Surrogate-model predictions

Compound	Space group	Case	Method	Result
alpha-quartz germanium(IV) oxide	-	zirconium-for-germanium substitution neighboring the fluorine interstitial	surrogate HSE06	binding energy (positive if they attract) (Zr_Ge(0) + F_i(-1) → Zr_Ge–F_i(-1)) 0.73 eV
cubic gallium(III) antimonide	-	carbon-for-antimony substitution neighboring the hydrogen interstitial	ML-HSE06	binding energy (positive if they attract) (Fermi level at mid-gap) 1.33 eV
diamond-cubic germanium	-	bismuth on a lattice site neighboring the oxygen interstitial	surrogate HSE06	binding energy (positive if they attract) (Bi_Ge(+1) + O_i(0) → Bi_Ge–O_i(+1)) 0.01 eV
theta-aluminum(III) oxide	-	calcium-for-aluminum substitution neighboring a tungsten-for-aluminum substitution	surrogate HSE06	binding energy (positive if they attract) (Fermi level at mid-gap) 0.6 eV
4H-carborundum	-	phosphorus-for-silicon substitution neighboring a tin-for-carbon substitution	ML-predicted HSE06	binding energy (positive if they attract) (P_Si(+1) + Sn_C(+1) → P_Si–Sn_C(+2)) 0.05 eV
beta-Si3N4	P63/m	O on N's site next to interstitial Si	ML-estimated HSE06	binding energy (positive if they attract) (O_N(-1) + Si_i(-2) → O_N–Si_i(-3)) 1.6 eV
zircon-type ZrSiO₄	-	gallium-for-silicon substitution neighboring a vacant zirconium site	estimated HSE06	binding energy (positive if they attract) (Ga_Si(-1) + v_Zr(-1) → Ga_Si–v_Zr(-2)) 0.26 eV
diamond cubic elemental silicon	-	phosphorus on a lattice site neighboring the carbon interstitial	ML-HSE06	binding energy (positive if they attract) (P_Si(+1) + C_i(-1) + e⁻ → P_Si–C_i(-1)) 1.11 eV